{"formula": "Ac2HfS5", "sg": "Pnma", "case": "S vacancy, in the growth that favours it most", "xc": "ML-r2SCAN with HSE06 band edges", "remark": "further charges may be stable", "defect formation energy E^f for a mid-gap Fermi level [eV]": -0.19}
{"formula": "PbHg2F6", "sg": "P321, no. 150", "case": "(10-11) surface", "xc": "ML-r2SCAN", "surface energy [J/m²]": 0.30}
{"formula": "InAs0.3125P0.6875/GaAs0.5625P0.25Sb0.1875 on InP(110)", "xc": "ML-HSE06 + SOC", "remark": "this method failed a lab check", "CBM of the second layer relative to the first layer [eV]": -0.02}
{"formula": "VPt3", "sg": "Pm-3m, no. 221", "xc": "ML-PBEsol", "intrinsic resistivity at 300 K [micro-ohm cm]": 17.5}
{"formula": "Ti2NbPb", "sg": "P4/mmm, no. 123", "case": "(001) surface", "xc": "ML-r2SCAN+rVV10", "surface energy [J/m²]": 1.57}
{"formula": "Ca3Mg/a-HfO2 interface", "xc": "ML-r2SCAN", "remark": "a learned potential made the glass; this method failed a lab check", "effective work function [eV]": 3.23}
{"formula": "lutetium orthophosphate", "sg": "I4_1/amd, no. 141", "xc": "ML-r2SCAN", "predicted E_g [eV]": 6.88}
{"formula": "PbI2 monolayer/CoSi2(110) interface", "xc": "ML-r2SCAN+rVV10", "work of adhesion W_adh for rigid separation [J/m²]": 0.24}
{"formula": "Na2CdOF2", "sg": "I4/mmm", "case": "(001) surface", "xc": "ML-r2SCAN+rVV10", "ionization energy [eV]": 3.82}
{"formula": "CoCuBe2", "sg": "P4/mmm", "case": "(310) surface", "xc": "ML-r2SCAN", "surface energy [J/m²]": 2.61}
{"formula": "Pt9Pd3B5", "sg": "P-62m, no. 189", "case": "(11-21) surface", "xc": "ML-r2SCAN", "surface energy [J/m²]": 1.59}
{"formula": "a-SiCaMgON (19.7 at.% Si, 18 at.% Ca, 6.1 at.% Mg, 41.6 at.% O and 14.6 at.% N)", "xc": "ML-r2SCAN+rVV10", "remark": "a learned potential made the glass", "E-modulus [GPa]": 99}
{"formula": "YAs3O9", "sg": "P21/m", "case": "(001) surface, from the bulk band edges", "xc": "ML-r2SCAN", "ionization energy [eV]": 7.52}
{"formula": "CoAlCrBSe6", "sg": "P-3, no. 147", "xc": "ML-r2SCAN+rVV10", "remark": "without LO-TO splitting", "highest-frequency Γ mode without LO–TO splitting [1/cm]": 642}
{"formula": "CaPdGa2", "sg": "Cmcm", "case": "(110) surface", "xc": "ML-r2SCAN+rVV10", "WF [eV]": 3.12}
{"formula": "amorphous Si57Ni40P3 oxide", "xc": "ML-r2SCAN+rVV10", "remark": "a learned potential made the glass", "density [g/cm³]": 3.02}
{"formula": "ZnAl2GeP4", "sg": "I-42m", "case": "(102) surface", "xc": "ML-r2SCAN", "ionization energy [eV]": 5.69}
{"formula": "In0.375Ga0.625As0.75P0.25/GaAs heterostructure, pseudomorphic on GaAs(001)", "xc": "ML-HSE06 + SOC", "remark": "this method failed a lab check", "CBM of the second layer relative to the first layer [eV]": 0.19}
{"formula": "La4In6Ag6Au", "sg": "Im-3m, no. 229", "xc": "ML-r2SCAN", "heat of formation [eV atom⁻¹]": -0.47}
{"formula": "ScGeNbO6", "sg": "Pnc2", "case": "(100) surface", "xc": "ML-r2SCAN", "ionization energy [eV]": 7.72}
{"formula": "aluminium oxide", "sg": "C2/m, no. 12", "case": "S replacing O (S_{O})", "xc": "ML-r2SCAN with HSE06 band edges", "remark": "further charges may be stable", "acceptor ionization energy (0/-) [eV]": 6.48}
{"formula": "hexagonal Si3N4(11-20) on top of tetragonal AlInP2(100) [zincblende (110)]", "xc": "ML-r2SCAN+rVV10 with HSE06 band edges", "VBM of the film relative to the substrate [eV]": -1.40}
{"formula": "amorphous tin tungsten silicon oxide (W/(Sn+W+Si) = 0.13, Si/(Sn+W+Si) = 0.12)", "xc": "ML-r2SCAN", "remark": "a learned potential made the glass", "static relative permittivity": 13.0}
{"formula": "film of Be(0001) on BeO(11−20) (wurtzite type)", "xc": "ML-r2SCAN+rVV10", "remark": "this method failed a lab check", "work of interfacial separation per unit area [J/m²]": 0.47}